MnSrGe (P-62m, hexagonal); ML-r²SCAN; C_abs/V of a small sphere in water (700–1350 nm): 2.85 μm²/μm³
Sr2MgCu7 (P-4m2, tetragonal); ML-r²SCAN; C_abs/V of a small sphere in water (700–1350 nm): 3.91 μm²/μm³
Sr3NiPt8 (R-3m, rhombohedral); ML-r²SCAN; C_abs/V of a small sphere in water (700–1350 nm): 4.17 μm²/μm³
K4Ag3I10 (I4/mmm); ML-r2SCAN+rVV10; C_abs/V of a small sphere in water (700–1350 nm): 30.7 μm²/μm³
Ac2Au6ZnSi (R-3m, rhombohedral); ML-r²SCAN; C_abs/V of a small sphere in water (700–1350 nm): 4.98 μm²/μm³
SrIrAl2 (Cmcm); ML-r²SCAN; C_abs/V of a small sphere in water (700–1350 nm): 5.87 μm²/μm³
BaAg5In7 (Cmmm, orthorhombic); ML-r²SCAN; C_abs/V of a small sphere in water (700–1350 nm): 2.73 μm²/μm³
BaPt2As2 (C2/m, monoclinic); ML-r²SCAN; C_abs/V of a small sphere in water (700–1350 nm): 7.37 μm²/μm³
Zn3Ga19Ni3Au3 (I-42m, tetragonal); ML-r²SCAN; C_abs/V of a small sphere in water (700–1350 nm): 2.81 μm²/μm³
Lu4Co13C4 (Cmmm, orthorhombic); ML-r²SCAN; C_abs/V of a small sphere in water (700–1350 nm): 4.50 μm²/μm³
SrGe9Ca3 (P4/mmm, tetragonal); ML-r²SCAN; C_abs/V of a small sphere in water (700–1350 nm): 2.95 μm²/μm³
AuRhAl2 (Cmcm, orthorhombic); ML-r²SCAN; C_abs/V of a small sphere in water (700–1350 nm): 5.10 μm²/μm³
Sc2BeSi (P21/m); ML-r²SCAN; C_abs/V of a small sphere in water (700–1350 nm): 7.21 μm²/μm³
RuGe3Zn (Cmcm, orthorhombic); ML-r²SCAN; C_abs/V of a small sphere in water (700–1350 nm): 2.79 μm²/μm³
Au3CrBi4 (Cm); ML-r²SCAN; C_abs/V of a small sphere in water (700–1350 nm): 3.33 μm²/μm³
Nb15In2SbP6 (C2/m, monoclinic); ML-r²SCAN; C_abs/V of a small sphere in water (700–1350 nm): 4.39 μm²/μm³